Estimated by a model fitted to DFT

ML-predicted HSE06 gives interstitial Cr neighboring a S dopant on a N site (Crᵢ–S_N) in sinoite (Si₂N₂O) a complex binding energy (n-type limit, EF = Ec, > 0 is attractive) of -0.07 eV.

ML-estimated HSE06 gives Cu on Hf's site next to Y on Hf's site in HfO2 [Pca21] (remark: shallow levels aren't counted) a (3−/4−) thermodynamic transition level below the conduction band edge of 2.98 eV.

ML-predicted HSE06 gives In on Si's site next to Zn on Si's site in zinc-blende SiGe [F-43m] (an ordered alloy) a complex binding energy (In_Si′ + Zn_Si′′ → (In_Si–Zn_Si)′′′, > 0 is attractive) of -0.59 eV.

estimated HSE06 predicts that a N interstitial neighboring interstitial Be (Nᵢ–Beᵢ) in wurtzite AlN [P6₃mc, #186] has a complex binding energy (Beᵢ•• + Nᵢ• → (Beᵢ–Nᵢ)•••, > 0 is attractive) of -1.05 eV.

surrogate r2SCAN gives Ti migration by the interstitial mechanism in InP [F-43m] (zinc-blende, charge +1) a migration barrier of 1.32 eV.

ML-estimated r2SCAN gives vacancy-assisted diffusion of substitutional Pt on Si sites in orthorhombic NiSi [Pnma, #62] a migration barrier of 1.94 eV.

surrogate HSE06 gives a vacancy of Ga next to interstitial Be in β-Ga2O3 [C2/m] a complex binding energy (neutral defects, > 0 is attractive) of 8.58 eV.

ML-estimated HSE06 gives interstitial H neighboring interstitial Cu (Hᵢ–Cuᵢ) in diamond cubic Si a complex binding energy (p-type limit, EF = Ev, > 0 is attractive) of -0.21 eV.

ML-HSE06 predicts that interstitial K neighboring a P dopant on a C site (Kᵢ–P_C) in 4H-SiC [P6₃mc, #186] has a complex binding energy (P_C• + Kᵢ• → (P_C–Kᵢ)••, > 0 is attractive) of -0.35 eV.

ML-HSE06 gives interstitial N neighboring a Te dopant on an O site (Nᵢ–Te_O) in alpha-quartz SiO₂ (remark: shallow levels aren't counted) a (3+/2+) thermodynamic transition level above the valence band edge of 0.17 eV.

ML-estimated HSE06 predicts that interstitial Na neighboring a N vacancy (Naᵢ–V_N) in hexagonal GaN has a complex binding energy (n-type limit, EF = Ec, > 0 is attractive) of 1.22 eV.

ML-HSE06 predicts that Li on Hf's site next to interstitial N in HfZrO4 [Pc] (an ordered alloy) (remark: shallow levels aren't counted) has a (2−/4−) thermodynamic transition level above the valence band edge of 3.42 eV.

ML-estimated r2SCAN predicts that Ta migration by the vacancy mechanism in GaSb [F-43m] (zinc-blende, on Ga's site, paired with a vacancy of Ga, charge -1) has a migration barrier of 1.91 eV.

ML-HSE06 predicts that a N dopant on an O site neighboring a B dopant on a Zr site (N_O–B_Zr) in monoclinic ZrO₂ [P2₁/c, #14] (remark: shallow levels aren't counted) has a (3+/2+) thermodynamic transition level above the valence band edge of 1.71 eV.

surrogate HSE06 predicts that a W vacancy neighboring a Cl dopant on a S site (V_W–Cl_S) in 2H-WS₂ [P6₃/mmc, #194] has a complex binding energy (n-type limit, EF = Ec, > 0 is attractive) of 2.38 eV.

ML-HSE06 gives interstitial F neighboring a Mg dopant on a W site (Fᵢ–Mg_W) in 2H-WSe₂ (remark: shallow levels aren't counted) a (−/2−) thermodynamic transition level above the valence band edge of 0.95 eV.

ML-estimated HSE06 predicts that a Ga dopant on a B site neighboring a Cl dopant on a N site (Ga_B–Cl_N) in c-BN has a complex binding energy (Cl_N× + Ga_B′ → (Cl_N–Ga_B)′, > 0 is attractive) of 1.8 eV.

estimated r2SCAN predicts that Pt migration by the interstitial mechanism in SnO2 [P42/mnm] (rutile, charge +4) has a migration barrier of 1.63 eV.

ML-HSE06 predicts that Br on O's site next to a vacancy of Be in wurtzite BeO [P63mc] has a complex binding energy (Br_O′ + V_Be′′ → (Br_O–V_Be)′′′, > 0 is attractive) of 0.63 eV.

ML-estimated HSE06 predicts that vacancy-assisted diffusion of substitutional vanadium on C sites in diamond-cubic C [Fd-3m, #227] (-2 charge state) has a migration barrier of 7.09 eV.

surrogate HSE06 gives interstitial Cu neighboring a Ga dopant on a Mg site (Cuᵢ–Ga_Mg) in rock-salt MgO (remark: shallow levels aren't counted) a (0/2−) thermodynamic transition level above the valence band edge of 6.25 eV.

ML-predicted HSE06 predicts that a Sb dopant on an Al site neighboring a N dopant on an O site (Sb_Al–N_O) in alpha-Al₂O₃ [R-3c, #167] (remark: shallow levels aren't counted) has a (−/3−) thermodynamic transition level above the valence band edge of 7.54 eV.

estimated HSE06 predicts that a La dopant on a Mo site neighboring a C dopant on a S site (La_Mo–C_S) in 2H-MoS₂ [P6₃/mmc, #194] (remark: shallow levels aren't counted) has a (−/2−) thermodynamic transition level above the valence band edge of 1.29 eV.

surrogate HSE06 predicts that interstitial Cu neighboring a Si dopant on an O site (Cuᵢ–Si_O) in bixbyite Y₂O₃ has a complex binding energy (Si_O•••• + Cuᵢ• → (Si_O–Cuᵢ)•••••, > 0 is attractive) of -0.21 eV.